Machine-learning estimates, not calculations

Crystal; Theory; Remark; Work per unit area to separate the interface into two free surfaces [J m-2]
hexagonal AuSn (10-11) on a tetragonal BaHBr (001) substrate; estimated r2SCAN+rVV10; this method failed a lab check: work of separation; 0.4